K2C3O3N3H in Cmcm
functional: ML-r2SCAN
E$_{form}$: -1.02 eV per atom

Sr2PdCoP2 in P-6m2
functional: ML-r2SCAN
E$_{form}$: -0.94 eV per atom